Estimated by a model fitted to DFT

1. 4H-SiC (P63mc), As on C's site next to P on Si's site: ML-estimated DFT-HSE06 (remark: shallow levels aren't counted) (+2/0) CTL above the VBM 2.55 eV
2. InGaZnO$_{4}$ (P2/m), Ga monovacancy adjacent to Be at the Zn position (V$_{\mathrm{Ga}}$–Be$_{\mathrm{Zn}}$), an ordered alloy: surrogate DFT-HSE06 (remark: shallow levels aren't counted) (0/−2) CTL above the VBM 1.64 eV
3. wurtzite AlN (P6$_{3}$mc), Te at the N position adjacent to Be at the Al position (Te$_{\mathrm{N}}$–Be$_{\mathrm{Al}}$): estimated DFT-HSE06 (remark: shallow levels aren't counted) (+3/+2) CTL above the VBM 0.21 eV
4. zincblende GaAs (F-43m), Cl interstitial adjacent to a Ga antisite on the As site (Cl$_{\mathrm{i}}$–Ga$_{\mathrm{As}}$): ML-predicted DFT-HSE06 (remark: shallow levels aren't counted) (0/−1) CTL above the VBM 0.5 eV
5. polar orthorhombic HfO$_{2}$ (Pca2$_{1}$), Ta at the Hf position adjacent to Nb at the Hf position (Ta$_{\mathrm{Hf}}$–Nb$_{\mathrm{Hf}}$): ML-estimated DFT-HSE06 (remark: shallow levels aren't counted) (−5/−6) CTL above the VBM 5.96 eV
6. CaF$_{2}$ (Fm-3m), Cr interstitial adjacent to a C interstitial (Cr$_{\mathrm{i}}$–C$_{\mathrm{i}}$): surrogate DFT-HSE06 (remark: shallow levels aren't counted) (0/−1) CTL above the VBM 7.2 eV
7. diamond cubic Si, C interstitial adjacent to substitutional Ag (C$_{\mathrm{i}}$–Ag$_{\mathrm{Si}}$): surrogate DFT-HSE06 (remark: shallow levels aren't counted) (+1/0) CTL above the VBM 0.27 eV
8. alpha-Al$_{2}$O$_{3}$ (R-3c), Cu interstitial adjacent to C at the O position (Cu$_{\mathrm{i}}$–C$_{\mathrm{O}}$): ML-predicted DFT-HSE06 (remark: shallow levels aren't counted) (0/−1) CTL above the VBM 4.66 eV
9. A-La$_{2}$O$_{3}$, Ge at the La position adjacent to Br at the O position (Ge$_{\mathrm{La}}$–Br$_{\mathrm{O}}$): surrogate DFT-HSE06 (remark: shallow levels aren't counted) (0/−2) CTL above the VBM 4.27 eV
10. bromellite (BeO), C at the O position adjacent to B at the Be position (C$_{\mathrm{O}}$–B$_{\mathrm{Be}}$): ML-DFT-HSE06 (remark: shallow levels aren't counted) (+2/+1) CTL above the VBM 2.14 eV
11. 2H-WSe$_{2}$, S at the Se position adjacent to Ga at the W position (S$_{\mathrm{Se}}$–Ga$_{\mathrm{W}}$): ML-DFT-HSE06 (remark: shallow levels aren't counted) (0/−1) CTL above the VBM 0.22 eV
12. rutile GeO$_{2}$ (P4$_{2}$/mnm), Cl interstitial adjacent to Si at the O position (Cl$_{\mathrm{i}}$–Si$_{\mathrm{O}}$): ML-predicted DFT-HSE06 (remark: shallow levels aren't counted) (+5/+3) CTL above the VBM 1.16 eV
13. zincblende InP, Lu at the In position adjacent to C at the P position (Lu$_{\mathrm{In}}$–C$_{\mathrm{P}}$): estimated DFT-HSE06 (remark: shallow levels aren't counted) (0/−1) CTL above the VBM 0.08 eV
14. HfSiO$_{4}$ (I4$_{1}$/amd), Ti at the Si position adjacent to Mg at the Si position (Ti$_{\mathrm{Si}}$–Mg$_{\mathrm{Si}}$): ML-predicted DFT-HSE06 (remark: shallow levels aren't counted) (+2/+1) CTL above the VBM 0.13 eV
15. β-Si3N4 (P63/m), Ag on Si's site next to interstitial Si: ML-estimated DFT-HSE06 (remark: shallow levels aren't counted) (−2/−3) CTL above the VBM 5.17 eV
16. zincblende GaP (F-43m), Sn at the Ga position adjacent to S at the P position (Sn$_{\mathrm{Ga}}$–S$_{\mathrm{P}}$): ML-predicted DFT-HSE06 (remark: shallow levels aren't counted) (+2/0) CTL above the VBM 1.79 eV